Estimates, from a fitted model

# ML-estimated atomic volume Ω [Å^3]; ML-estimated highest Γ-point phonon frequency [wavenumbers]
TlRu(SO4)2 | 13.74, 1200
V2Te4Cl10O | 27.1, 670
CsLi3TaN3 | 14.68, 860
CsAuSe2 | 32.1, 230
cubic Na1.5Cs0.5S (Fm-3m) | 27.0, 220
K3GdGe2O7 | 16.66, 820
K2PdBr6 | 30.1, 260
Ca3P2H2O9 | 11.68, 2400
Rb2SeO3 | 21.0, 790
TmErGe | 24.2, 200
SC6ClO4F7 | 13.81, 1900
C5H3BrYTe | 15.71, 3200
ScB2Pd2C | 11.74, 1200
Tl9DyTe6 | 32.2, 140
CuAsH5C2O4 | 10.40, 3200
Eu3Si2Ag2Se8 | 25.6, 370